{"compound": "Sc2CrRh", "space_group": "#40", "method": "ML-r²SCAN", "bulk modulus [GPa]": 94}
{"compound": "LiSi2N3", "space_group": "#36", "method": "ML-r²SCAN+rVV10", "bulk modulus [GPa]": 178}
{"compound": "BP (boron monophosphide)", "space_group": "#129", "method": "ML-r²SCAN", "bulk modulus [GPa]": 155}
{"compound": "Ta4Nb2GaN4", "space_group": "#164", "method": "ML-GGA-PBEsol", "bulk modulus [GPa]": 277}
{"compound": "Hf24Ge15Bi", "space_group": "Imm2", "method": "ML-r²SCAN", "bulk modulus [GPa]": 140}
{"compound": "Ca4HfN4", "space_group": "#63", "method": "ML-r²SCAN", "bulk modulus [GPa]": 91}
{"compound": "RbNaI2", "space_group": "#166", "method": "ML-r²SCAN+rVV10", "bulk modulus [GPa]": 15}
{"compound": "MgSi11Ge4C9", "space_group": "P31", "method": "ML-r²SCAN", "bulk modulus [GPa]": 153}
{"compound": "CAl3", "space_group": "Pca21", "method": "ML-r²SCAN", "bulk modulus [GPa]": 122}
{"compound": "YLuNb2SiO8", "space_group": "I-4m2", "method": "ML-r²SCAN+U", "bulk modulus [GPa]": 187}
{"compound": "BaRh8HgSi8", "space_group": "#1", "method": "ML-r²SCAN", "bulk modulus [GPa]": 149}
{"compound": "Ca5Sb2Te8", "space_group": "#139", "method": "ML-r²SCAN", "bulk modulus [GPa]": 38}